Machine-learning estimates, not calculations

{"compound": "P4/mmm TiAlN2(001) [rock salt (100)] on R-3m potassium lanthanum sulfide (10-14)", "method": "surrogate r2SCAN+rVV10", "remark": "this method failed a lab check: work of separation", "work of separation [J/m²]": 0.8}
{"compound": "P6_3/mmc thallium(10-10) on Cmcm nickel monoboride (010)", "method": "surrogate r2SCAN+rVV10", "work of separation [J/m²]": 1.6}
{"compound": "C2/m tantalum diarsenide (20-1) on Cmcm potassium cuprate(III) (010)", "method": "surrogate r2SCAN+rVV10", "remark": "this method failed a lab check: work of separation", "work of separation [J/m²]": 0.3}
{"compound": "I4/mmm molybdenum disilicide (110) on R3m molybdenum disulfide (0001)", "method": "surrogate r2SCAN+rVV10", "remark": "this method failed a lab check: work of separation", "work of separation [J/m²]": 0.7}